Properties predicted by machine learning for materials that may not exist (not first-principles results):

[ML-r2SCAN] AgFeZn₂ [P4/mmm, No. 123], (102) facet: energy of adsorption of OH (r²SCAN meta-GGA) = -0.65 eV
[ML-RPBE] NaReO3 [Pccn], (010) surface: N adsorption energy (RPBE) = 0.25 eV
[an ML model of the study of adsorption in HSE06+D4 (starting from r2SCAN's structures)] CoGeO [Pbca, No. 61], (010) facet: HSE06+D4 adsorption energy of hydrogen = -0.23 eV
[ML-RPBE] CdIr₃La₆ [P2₁/m, No. 11], (100) facet: H adsorption energy (RPBE) = -0.56 eV